Estimated by a model fitted to DFT

Compound  Symmetry  Case  Functional  Remark  Result
monoclinic HfO$_{2}$  P2$_{1}$/c, No. 14  (I$_\text{O}$ + Ba$_\text{Hf}$) complex  ML-HSE06  shallow levels aren't counted  (-/3-) thermodynamic transition level above the valence band edge 5.38 eV
ZB InP  -  (F$_\text{P}$ + Ca$_\text{In}$) complex  ML-estimated HSE06  shallow levels aren't counted  (+/0) thermodynamic transition level above the valence band edge 1.19 eV
hexagonal La$_{2}$O$_{3}$  -  (P$_\text{La}$ + N$_\text{O}$) complex  ML-HSE06  shallow levels aren't counted  (-/3-) thermodynamic transition level above the valence band edge 4.55 eV
zinc-blende GeSi  -  (P$_\text{Ge}$ + Ni$_\text{Si}$) complex, ordered alloy phase  ML-HSE06  shallow levels aren't counted  (+/0) thermodynamic transition level above the valence band edge 0.14 eV
wurtzite ZnO  P63mc  vacancy of Zn next to interstitial N  ML-predicted HSE06  shallow levels aren't counted  (0/-) thermodynamic transition level above the valence band edge 1.65 eV
rhombohedral LaAlO3  R-3c  Ca on La's site next to Si on O's site  surrogate HSE06  shallow levels aren't counted  (+/-) thermodynamic transition level above the valence band edge 2.8 eV
cubic Cu$_{2}$O  Pn$\bar{3}$m, No. 224  (Na$_\text{Cu}$ + F$_\text{O}$) complex  surrogate HSE06  shallow levels aren't counted  (+/0) thermodynamic transition level above the valence band edge 0.9 eV
corundum (Al$_{2}$O$_{3}$)  -  (Ge$_\text{Al}$ + Cl$_\text{O}$) complex  ML-HSE06  shallow levels aren't counted  (0/-) thermodynamic transition level above the valence band edge 7.09 eV
2H-WSe2  P63/mmc  Ti on W's site next to interstitial Cl  surrogate HSE06  shallow levels aren't counted  (0/-) thermodynamic transition level above the valence band edge 0.31 eV
diamond cubic Si  -  (Bi$_\text{Si}$ + Ag$_\text{Si}$) complex  ML-HSE06  shallow levels aren't counted  (+/0) thermodynamic transition level above the valence band edge 0.33 eV
alpha-quartz O$_{2}$Si  P3$_{2}$21, No. 154  (Al$_\text{Si}$ + Ag$_\text{Si}$) complex  ML-HSE06  shallow levels aren't counted  (0/-) thermodynamic transition level above the valence band edge 1.72 eV
cubic AlAs  -  (Co$_\text{i}$ + Ba$_\text{Al}$) complex  surrogate HSE06  shallow levels aren't counted  (2+/+) thermodynamic transition level above the valence band edge 0.12 eV
zinc-blende GaAs  F-43m  K on Ga's site next to Sn on Ga's site  ML-predicted HSE06  shallow levels aren't counted  (+/0) thermodynamic transition level above the valence band edge 0.24 eV
wurtzite AlN  P63mc  vacancy of Al next to interstitial Li  surrogate HSE06  shallow levels aren't counted  (0/-) thermodynamic transition level above the valence band edge 1.65 eV
monoclinic HfO$_{4}$Zr  Pc, No. 7  (H$_\text{i}$ + Zn$_\text{Zr}$) complex, ordered alloy phase  estimated HSE06  shallow levels aren't counted  (3-/5-) thermodynamic transition level above the valence band edge 5.54 eV
monoclinic Ga$_{2}$O$_{3}$  -  (Ni$_\text{i}$ + H$_\text{i}$) complex  surrogate HSE06  shallow levels aren't counted  (2+/+) thermodynamic transition level above the valence band edge 2.76 eV